Estimates, from a fitted model

For each compound: ML-estimated bandgap [electronvolts]; ML-estimated bulk modulus [GPa]; ML-estimated Young's modulus [GPa]; ML-estimated thermal conductivity [W/mK]
SrZnTeO: 2.62 55 64 2.08
VCd$_{2}$N$_{3}$ (Cmc2$_{1}$, #36): 1.73 130 123 6.7
Al$_{1.98}$Ga$_{0.02}$ZnS$_{4}$: 3.61 90 120 3.93
KYS$_{2}$O$_{6}$: 5.78 35 45.4 2.01
In$_{4}$Bi$_{3}$Se$_{0.3}$S$_{9.7}$: 1.45 42 52 0.77
HfS$_{1.8}$Te$_{0.2}$: 1.11 39 61 3.51
Cs₂TbAg₃Te₄: 1.54 26 33.5 0.397
SrTa2Bi1.8B0.2O9: 4.03 90 147 1.29
CsBa2Ga5Ge2Se14: 2.50 31 45.1 0.53
Sr$_{2}$MnGe$_{2}$Te$_{6}$O: 1.12 31 37.7 0.69
MgSc$_{1.88}$Mn$_{0.12}$Se$_{4}$: 2.28 66 59 2.93
Cs$_{0.45}$Rb$_{0.55}$SnI$_{3}$: 1.43 13 18.4 0.298
Hg$_{6.9}$Br$_{0.6}$As$_{4}$Cl$_{6}$: 2.03 28 30.3 0.474
RbNdZnTe$_{3}$: 1.74 21 32.1 0.85
Bi$_{2}$Te$_{2.5}$S$_{0.5}$: 0.25 37 48.8 1.02
Mg$_{0.4}$Zn$_{0.6}$HN: 3.27 53 79 6.5
Nd$_{2}$ZnGeO$_{6}$: 4.63 170 182 3.40
Mg$_{3}$NP: 1.61 90 182 6.7
Zr$_{0.6}$Ta$_{1.4}$N$_{3.03}$O$_{0.12}$: 1.69 270 318 5.4
MnZnCd$_{2}$Se$_{4}$: 2.31 54 47.0 2.30
Ag$_{3}$AlAs$_{1.9}$P$_{0.1}$: 0.55 77 62 1.00
K3Nb2AsN11 (Cc): 2.76 34 49.0 2.23
GaAs$_{0.58}$Sb$_{0.42}$: 0.79 67 97 12.2
Mn$_{2}$Zn$_{4}$Rh$_{2}$S$_{9}$: 1.73 78 77 2.84